Machine-learning estimates, not calculations

ML-estimated r2SCAN+rVV10 gives Fm-3m Co2FeGa(100) on Pm-3m BaNbO3(100) an ideal work of separation (W_sep) of 3.28 J/m2.

ML-estimated r2SCAN+rVV10 predicts that a film of Co (0001) (P6₃/mmc) on Ga₂O₃ (100) (C2/m) (remark: this method failed a lab check: work of separation) has an ideal work of separation (W_sep) of 0.98 J/m2.

ML-estimated r2SCAN+rVV10 gives Pnma LaGaO3(100) on F-43m AlSb(110) an ideal work of separation (W_sep) of 1.18 J/m2.

ML-estimated r2SCAN+rVV10 gives a film of Sb₂Te₃ (0001) (R3̄m) on PbTi₃O₇ (001) (P2₁/m) an ideal work of separation (W_sep) of 0.3 J/m2.

ML-estimated r2SCAN+rVV10 gives a film of WSi₂ (001) (I4/mmm) on La₂O₃ (110) (Ia3̄) (remark: this method failed a lab check: work of separation) an ideal work of separation (W_sep) of 1.47 J/m2.

ML-estimated r2SCAN+rVV10 gives Ir (001) on rutile-structured TiO₂ (101) (remark: this method failed a lab check: a work of adhesion's change between two substrates) a separation work of 2.06 J/m2.

ML-estimated r2SCAN+rVV10 predicts that a film of CaAg (001) (Cmcm) on Ga (100) (Cmce) has an ideal work of separation (W_sep) of 1.78 J/m2.

ML-estimated r2SCAN+rVV10 gives Pnma ZrGe(001) on Cmcm YGe(010) an ideal work of separation (W_sep) of 2.12 J/m2.

ML-estimated r2SCAN+rVV10 predicts that Fm-3m CoSi2(110) on I-4 BAsO4(100) (remark: this method failed a lab check: work of separation) has an ideal work of separation (W_sep) of 1.09 J/m2.

ML-estimated r2SCAN+rVV10 gives a film of FeNi₃ (100) (Pm3̄m) on InSe (0001) (P6₃/mmc) (remark: this method failed a lab check: work of separation) an ideal work of separation (W_sep) of 1.47 J/m2.

ML-estimated r2SCAN+rVV10 predicts that a film of CoGa (110) (Pm3̄m) on Ba₃As₁₄ (010) (P2₁/c) (remark: this method failed a lab check: work of separation) has an ideal work of separation (W_sep) of 1.34 J/m2.

ML-estimated r2SCAN+rVV10 predicts that I4/mmm TiH2(101) on Cmcm CaTi2O4(010) has an ideal work of separation (W_sep) of 2.18 J/m2.